Machine-learning estimates, not calculations

## film of P6/mmm TiB2 (0001) on P6_3/mmc NiAs (10-11)
ML-predicted r²SCAN+rVV10 results
work of separation (WoS): 4.7 J m-2

## film of R-3m HgIn (10-14) on Fm-3m VN (100)
ML-predicted r²SCAN+rVV10 results
work of separation (WoS): 1 J m-2